{"formula": "As2 Ca2 O8 Rb1 Tc1", "sg": "Pnma, #62", "xc": "ML-r²SCAN shifted to the HSE06 gap with spin–orbit coupling", "absorption threshold for vertical transitions at α = 1 μm⁻¹ [eV]": 2.7}